At the ML-r2SCAN+rVV10 with HSE06 band edges level, the hexagonal TiSe(10-10)/monoclinic Zn2V2O7(111) interface (remark: this method failed a lab check) shows an electron barrier height of 0.32 eV. According to ML-r2SCAN+rVV10 with HSE06 band edges, the tetragonal Hf2Ge(211)/monoclinic MgWO4(010) interface (remark: this method failed a lab check) has an electron barrier height of 0.36 eV. According to ML-r2SCAN+rVV10 with HSE06 band edges, C2/m CuAl(11-2) on P-3m1 La2O2S(01-11) (remark: this method failed a lab check) has an electron barrier height of 1.10 eV. According to ML-r2SCAN+rVV10 with HSE06 band edges, the hexagonal C(0001)/B3 BeTe(110) interface (remark: this method failed a lab check) has an electron barrier height of 1.29 eV.